Surrogate-model predictions for possibly hypothetical materials (not simulated directly).

Q: What does an ML model of a dielectric-dependent hybrid + spin-orbit coupling give for SrSn0.5Ti0.5O3/Sr0.5Pb0.5SnO3 on K0.5Na0.5NbO3(001) (remark: this method failed a lab check)?
A: The barrier height for electrons going from SrSn0.5Ti0.5O3 to Sr0.5Pb0.5SnO3 is -1.05 eV.

Task: estimate the ML model of a dielectric-dependent hybrid + spin-orbit coupling result for the PbSnO3/LaAl0.5Y0.5O3 heterojunction, (001) orientation, at the in-plane lattice constant of BiYO3 (remark: this method failed a lab check).
Answer: barrier height for electrons going from PbSnO3 to LaAl0.5Y0.5O3 2.99 eV

Q: What does an ML model of a dielectric-dependent hybrid + spin-orbit coupling give for Ba0.5Ca0.5SnO3/KTa0.5Nb0.5O3 on SrTiO3(001) (remark: this method failed a lab check)?
A: The barrier height for electrons going from Ba0.5Ca0.5SnO3 to KTa0.5Nb0.5O3 is -0.66 eV.

Q: What does an ML model of a dielectric-dependent hybrid + spin-orbit coupling give for the CaZrO3/BiGaO3 heterojunction, (001) orientation, at the in-plane lattice constant of CaZrO3 (remark: this method failed a lab check)?
A: The barrier height for electrons going from CaZrO3 to BiGaO3 is -1.67 eV.

Q: What does an ML model of a dielectric-dependent hybrid + spin-orbit coupling give for the β-Al1.5In0.25Ga0.25O3/β-(Al0.625Ga0.375)2O3 heterojunction, (−201) orientation, at the in-plane lattice constant of β-Al0.75In0.5Ga0.75O3 (remark: this method failed a lab check)?
A: The barrier height for electrons going from β-Al1.5In0.25Ga0.25O3 to β-Al1.25Ga0.75O3 is -0.04 eV.

Q: What does an ML model of a dielectric-dependent hybrid + spin-orbit coupling give for K0.5Ag0.5NbO3/PbTiO3 on SrHfO3(001) (remark: this method failed a lab check)?
A: The barrier height for electrons going from K0.5Ag0.5NbO3 to PbTiO3 is 0.29 eV.

Task: estimate the ML model of a dielectric-dependent hybrid + spin-orbit coupling result for La0.5Bi0.5ScO3/KTaO3 on SrTiO3(001) (remark: this method failed a lab check).
Answer: barrier height for electrons going from La0.5Bi0.5ScO3 to KTaO3 -1.10 eV

Q: What does an ML model of a dielectric-dependent hybrid + spin-orbit coupling give for the β-Al0.75In0.25GaO3/β-(Al0.625Ga0.375)2O3 heterojunction, (010) orientation, at the in-plane lattice constant of β-Al0.5Ga1.5O3 (remark: this method failed a lab check)?
A: The barrier height for electrons going from β-Al0.75In0.25GaO3 to β-Al1.25Ga0.75O3 is 0.84 eV.